Estimated by a model fitted to DFT

compound  functional  remark  ideal work of separation (W_sep) [J/m2]
TiTc (110) (Pm-3m)/HfO2 (110) (Pca21)  ML-estimated r2SCAN+rVV10  this method failed a lab check: work of separation  2.34